Neural-network predictions for possibly hypothetical materials:

With ML-r²SCAN+rVV10, we obtain for Al and Te on each other's sites in Al3Te4 (R-3m) (charge: 0) a formation energy of a close antisite pair of 2.87 eV.